Machine-learning estimates, not calculations

monoclinic HfO2, complex of interstitial Fe and interstitial K
functional: estimated HSE
remark: shallow levels aren't counted
transition level above valence band (+3/+2): 2.2 eV